Read every value below as a machine-learned estimate of what the stated method would give, not as a calculation or measurement. Some random noise has been added.

For CoAl (110) deposited over B at an areal density of 6.0 nm^-2 on ZrO$_{2}$ (-111) (baddeleyite type) (remark: this method failed a lab check: a work of adhesion's change between two substrates), we find the ML-r²SCAN+rVV10 work of separation (relaxed, with the impurity staying on whichever surface gives the lower energy) to be 1.9 J m-2.
ML-r²SCAN+rVV10 relaxed interfacial work of separation for B-type pentoxide-structured Ta$_{2}$O$_{5}$ (100) coated with Ru (0001), with 12.5 atoms/nm² of N at the boundary (remark: this method failed a lab check: a work of adhesion's change between two substrates): 0.2 J m-2.
Method: ML-DFT-r2SCAN; property: relaxed interfacial work of separation; structure: Al (001) on rock salt-structured MgO (001) with F at a dose of 2.5e14 cm^-2 between them (remark: not checked against measurements); value: 0.30 J m-2.
For reference, the ML-r²SCAN+rVV10 work of separation after relaxation for an interface holding Cl at 14.0 atoms per nm² between Ru (0001) and rutile-structured SnO$_{2}$ (110) (remark: this method failed a lab check: a work of adhesion's change between two substrates) is 0.8 J m-2.
